Compound; Method; Interface energy E_int [J m-2]
TiTe contact to O-terminated diamond(001); ML-r2SCAN; -5.07